ML estimates for real and hypothetical materials (not first-principles results).

ML-r2SCAN+rVV10 run on As2 Ga4 Se1 Sn1 (#121) finished: me* (∥ ab) = 0.054 m₀